Task: estimate the ML-HSE result for Ni1 Se2 Zn1 [Pna21].
Answer: ε_inf 7.58

Q: What does ML-r²SCAN give for Co1 Ga2 O6 Pt1 [C2/c]?
A: The r2SCAN electronic dielectric constant is 5.53.

Q: What does ML-HSE give for Bi1 Ga1 S1 [C2/m]?
A: The ε_inf is 8.9.

Q: What does ML-PBE0 give for Ac1 C1 Nb1 O6 [Pna21]?
A: The ε_inf is 3.57.

Task: estimate the ML-r²SCAN result for O5 P2 [Pnma].
Answer: ε_inf 2.56

Task: estimate the ML-HSE06, on the structure from r2SCAN+U result for Cu2 O7 V2 [C2/m].
Answer: ε_inf 4.42

Q: What does ML-PBE0 give for Ca1 O3 Zr1 [Pnma]?
A: The ε_inf is 3.99.

Q: What does ML-r²SCAN give for Cs1 Ga1 Se8 Si7 Te4 [P-1]?
A: The ε_inf is 4.64.

Q: What does ML-HSE06, on the structure from r2SCAN+U give for B12 Co2 Na2 O21 [C2/c]?
A: The ε_inf is 2.52.

Task: estimate the ML-r2SCAN and HSE06 result for Be2Te15Pb3O35 [F-43m].
Answer: ε_inf 4.44

Q: What does ML-r²SCAN give for RbH2AsO4 [R3]?
A: The ε_inf is 2.37.

Q: What does ML-HSE give for Rb4Ce2Ho2Np2SeS10 [Ima2]?
A: The ε_inf is 4.81.